Surrogate-model predictions

P-3m1 La2O2S(0001) on P42/nmc HfO2(101) by estimated r²SCAN+rVV10 -> ideal work of separation 1.66 J/m2
Ag(100)/YCu5(0001) interface by estimated r²SCAN+rVV10 -> ideal work of separation 2.51 J/m2
P4/mmm PdHg(110) on Fm-3m Ag(100) by estimated r²SCAN+rVV10 -> ideal work of separation 2.05 J/m2
NbGe2(10-10)/InP(110) interface by estimated r²SCAN+rVV10 (remark: this method failed a lab check: work of separation) -> ideal work of separation 1.56 J/m2
interface between Pt(001) and MnP-structured NiSi(011) by estimated r²SCAN+rVV10 (remark: this method has passed no lab check, and failed one on pairs that react) -> ideal work of separation 4.41 J/m2
ZrC(100)/CdBr2(0001) interface by estimated r²SCAN+rVV10 (remark: this method failed a lab check: work of separation) -> ideal work of separation 0.42 J/m2
TaON(111)/Sr2TiO4(001) interface by estimated r²SCAN+rVV10 -> ideal work of separation 0.77 J/m2
AuSn4(001)/In(110) interface by estimated r²SCAN+rVV10 -> ideal work of separation 1 J/m2
NaYS2(0001)/ZnV2O6(001) interface by estimated r²SCAN+rVV10 -> ideal work of separation 0.35 J/m2
W5Si3(110)/PrCd(110) interface by estimated r²SCAN+rVV10 -> ideal work of separation 2.81 J/m2
Au(111)/Ho2O2Se(01-11) interface by estimated r²SCAN+rVV10 (remark: this method failed a lab check: work of separation) -> ideal work of separation 0.91 J/m2
P213 PdGa(110) on P3221 SiO2(01-11) by estimated r²SCAN+rVV10 (remark: this method failed a lab check: work of separation) -> ideal work of separation 1.35 J/m2
As(0001)/NbC(100) interface by estimated r²SCAN+rVV10 -> ideal work of separation 0.91 J/m2
MoN(10-10)/KMnF3(100) interface by estimated r²SCAN+rVV10 (remark: this method failed a lab check: work of separation) -> ideal work of separation 1.79 J/m2
Pm-3m Cu3Au(110) on Fm-3m Li3Sb(110) by estimated r²SCAN+rVV10 (remark: this method failed a lab check: work of separation) -> ideal work of separation 1.84 J/m2
PrHg(111)/Pa(101) interface by estimated r²SCAN+rVV10 -> ideal work of separation 2.43 J/m2